A fitted model's guesses (not simulated directly)

ML-r2SCAN with HSE06's shift run on a-Y0.36B0.34Na0.3Ox (remark: a learned potential made the glass; this method failed a lab check) finished: estimated Tauc gap = 5.70 eV
ML-r2SCAN with HSE06's shift run on a-Si–As–Se (18 at.% Si, 33 at.% As and 49 at.% Se) (remark: a learned potential made the glass; this method failed a lab check) finished: estimated Tauc gap = 1.77 eV
ML-r2SCAN with HSE06's shift run on a-Zr0.57La0.26Ge0.17Ox (remark: a learned potential made the glass; this method failed a lab check) finished: estimated Tauc gap = 5.26 eV
ML-r2SCAN with HSE06's shift run on a-Al-Si-O-N (cation ratio Al:Si = 91:9, N/(N+O) = 0.28) (remark: a learned potential made the glass; this method failed a lab check) finished: estimated Tauc gap = 4.78 eV